Surrogate-model predictions for known or invented materials (not simulated directly).

| Compound | Functional | Specific interfacial energy [J/m^2] |
|---|---|---|
| ScSi on top of CdTe(001) | ML-r2SCAN meta-GGA | 0.0 |
| Y on top of AlGaN<sub>2</sub>(000-1) | ML-r2SCAN meta-GGA | -2.0 |
| Sr<sub>5</sub>Ge<sub>3</sub> on top of BAs(001) | ML-r2SCAN meta-GGA | -0.4 |
| YCu<sub>5</sub> on top of Si(110), with Er segregation | ML-r2SCAN meta-GGA | 0.0 |
| Bi on ZnSe(001) | ML-r2SCAN meta-GGA | 0.6 |
| Hf<sub>2</sub>Cu on top of Ga<sub>2</sub>AsSb(001) | ML-r2SCAN meta-GGA | -0.1 |
| TiAl2 on Si(111), with segregated Zn | ML-r2SCAN meta-GGA | 1.0 |
| HfRh on top of ZnO(000-1) | ML-r2SCAN meta-GGA | -3.4 |
| HfAl3 on β-Ga2O3(010) | ML-r2SCAN meta-GGA | -1.1 |
| ScSe on InAs(110) | ML-r2SCAN meta-GGA | 0.1 |
| Zr<sub>3</sub>Au on top of InP(001) | ML-r2SCAN meta-GGA | -1.0 |
| YRh<sub>2</sub> on top of Ga<sub>2</sub>AsP(001) | ML-r2SCAN meta-GGA | 0.0 |
| V on top of InAlP<sub>2</sub>(001) | ML-r2SCAN meta-GGA | -0.3 |
| BeCu on top of Si(001) | ML-r2SCAN meta-GGA | 1.2 |
| Ta<sub>5</sub>Sb<sub>4</sub> on top of β-Ga<sub>2</sub>O<sub>3</sub>(-201) | ML-r2SCAN meta-GGA | -0.6 |
| HfW<sub>2</sub> on top of AlGaN<sub>2</sub>(000-1) | ML-r2SCAN meta-GGA | -0.4 |
| HfRh3 on H-terminated diamond(111) | ML-r2SCAN meta-GGA | 0.9 |
| Cr<sub>3</sub>Si on top of AlP(001) | ML-r2SCAN meta-GGA | 2.0 |
| CaAu<sub>5</sub> on top of AlN(10-10) | ML-r2SCAN meta-GGA | 1.2 |
| Mo<sub>3</sub>Ga on top of ZnTe(110) | ML-r2SCAN meta-GGA | 1.7 |
| WRh<sub>3</sub> on top of 6H-SiC(0001) | ML-r2SCAN meta-GGA | 0.5 |
| ErAu<sub>2</sub> on top of Ge(111) | ML-r2SCAN meta-GGA | 0.5 |
| CoAl on top of Ga<sub>2</sub>AsSb(001) | ML-r2SCAN meta-GGA | 1.3 |
| Cr<sub>3</sub>Ga on top of CdZnTe<sub>2</sub>(110) | ML-r2SCAN meta-GGA | 1.7 |